Properties predicted by machine learning for possibly hypothetical materials (not simulated directly):

## Rh(100) contact to single-layer HfS2
ML-r²SCAN+rVV10 results
work per unit area to rigidly separate the interface: 2.0 J/m^2

## ordered Hg0.5Zn0.5GeP2 (I-4), Li_i
an ML model of the study of a defect (r²SCAN, against HSE06's band edges) results
remark: further charges may be stable
defect formation energy for a midgap Fermi level, minimized over the allowed atomic chemical potentials: 0.9 eV

## Al5Sc2Si (110) surface (Cmmm)
ML-r2SCAN meta-GGA results
electron work function: 4.0 eV

## NpInBa2S6 (010) surface (P21/c), from the bulk band edges
ML-HSE06 hybrid DFT results
valence band maximum below the vacuum level: 6.2 eV

## MgBi6O12 (R-3)
ML-r²SCAN+U results
K0: 100 GPa

## Pt(100) contact to single-layer BiOI
ML-r²SCAN+rVV10 results
work per unit area to rigidly separate the interface: 1.0 J/m^2

## glassy WO3–CaO–B2O3–Al2O3 (56 mol% WO3, 25 mol% CaO, 9.5 mol% B2O3, 9.5 mol% Al2O3)
ML-r2SCAN meta-GGA results
remark: a learned potential made the glass
static relative permittivity εr: 9

## Sr3Si2GeF18 (P-31m)
ML-r2SCAN meta-GGA results
ε(0): 6.1

## glassy As10Sb28Se62 (at.%)
ML-r²SCAN+rVV10 results
remark: a learned potential made the glass
modulus of elasticity in tension: 18 GPa

## YCu3C3Br2 (P2/c)
ML-r2SCAN meta-GGA results
estimated bandgap energy: 0.0 eV

## Bi2SnSr2 (Cmc21)
ML-r2SCAN meta-GGA results
ΔEf: -0.8 eV atom⁻¹

## SbTeCl (Pnma)
ML-HSE06 hybrid DFT results
ε∞: 9

## ZnTl2Br4 (P21/m)
ML-HSE06 hybrid DFT results
estimated bandgap energy: 4.0 eV

## InAs/Al0.125Ga0.875As0.375Sb0.625 heterojunction, coherently strained to (001)-oriented InAs
ML-HSE06 + SOC results
remark: this method failed a lab check
barrier height for electrons going from InAs to Al0.125Ga0.875As0.375Sb0.625: 0.6 eV

## BaTi0.5Hf0.5O3/LaScO3 heterojunction, coherently strained to (001)-oriented SrTiO3
an ML model of a dielectric-dependent hybrid + SOC results
remark: this method failed a lab check
barrier height for holes going from BaHf0.5Ti0.5O3 to LaScO3: -0.2 eV

## HfTe2Se (2L)
ML-r²SCAN+rVV10 results
remark: this method failed a lab check
W_sep: 0.35 J/m^2

## Al2Zr9La14SrO43 (Pca21)
ML-r2SCAN meta-GGA results
me*: 2.7 m0

## a-Al2O3 with a crystalline Nb3YN4 overlayer, interfacial oxygen 4.5 nm⁻²
ML-r2SCAN meta-GGA results
remark: a learned potential made the glass
unrelaxed Wad: 4.0 J/m^2

## MgTh3O4 (I4/mmm), (100) surface
ML-r²SCAN+rVV10 results
E_surf: 1.2 J/m^2

## glassy Zr0.52Bi0.35Sr0.13O0.8N0.6
ML-r²SCAN with HSE06's shift results
remark: a learned potential made the glass; this method failed a lab check
estimated Eg (Tauc): 2.7 eV

## NiInAlGeO6 (P21)
ML-r²SCAN+U results
valence-band hole effective mass: 6 m0

## YB4(001) on a CdO(100) substrate
ML-r²SCAN+rVV10 with HSE06 band edges results
remark: this method failed a lab check
Schottky barrier to the conduction band: -1.0 eV

## MgLi2SiSe4 (I-4)
ML-HSE06 with spin-orbit coupling where it matters, averaged at 300 K, over all directions results
average effective mass of holes with the HSE06 hybrid functional: 1.2 m0

## Cl in Co at 550 K
ML-r2SCAN meta-GGA results
GB segregation free energy: -1.3 eV